Output of a DFT surrogate for materials that may not exist:

When Sc3Sr on top of a-HfSiO4 is calculated with ML-r²SCAN (remark: a learned potential made the glass), the work of adhesion Wad for rigid separation is 3.00 J m-2.

We ran ML-r²SCAN on Cr3Sc on top of a-ZrO2 (remark: a learned potential made the glass) and found that its work of adhesion Wad for rigid separation is 4.05 J m-2.

When crystalline Ti3Os on amorphous Al2O3 with 2 O/nm² between them is calculated with ML-r²SCAN (remark: a learned potential made the glass), the work of adhesion Wad for rigid separation is 3.66 J m-2.

We ran ML-r²SCAN on OsHf on top of a-SiO2 (remark: a learned potential made the glass) and found that its work of adhesion Wad for rigid separation is 2.52 J m-2.